Surrogate-model predictions for real and hypothetical materials (not calculations).

When ZrScBe3Fe3C2 (R3m) is calculated with ML-DFT (r2SCAN), the volume per atom is 11.1 Å3/atom.
We ran ML-r2SCAN+rVV10 on monoclinic Ga1 Li6 S2 Te3 (C2/m, No. 12) and found that its volume per atom is 20.9 Å3/atom.
When triclinic Ca1 Cd15 Se16 Te8 Zn8 (P1, No. 1) is calculated with ML-HSEsol, the volume per atom is 28.1 Å3/atom.
We ran ML-DFT (r2SCAN) on Y3Rh3CoZn2 (P-62m) and found that its volume per atom is 18.0 Å3/atom.
When Sc3Cu4Ga2 (P-62m) is calculated with ML-DFT (r2SCAN), the volume per atom is 16.0 Å3/atom.
When Ag2InSbTe4 (P-1) is calculated with ML-r2SCAN+rVV10, the volume per atom is 29.1 Å3/atom.
We ran ML-DFT (r2SCAN) on tetragonal Fe2 In7 Sc1 (I4/mmm, No. 139) and found that its volume per atom is 21.2 Å3/atom.
We ran ML-DFT (r2SCAN) on orthorhombic Mg3 Ta2 Zr2 (Cmmm, No. 65) and found that its volume per atom is 21.6 Å3/atom.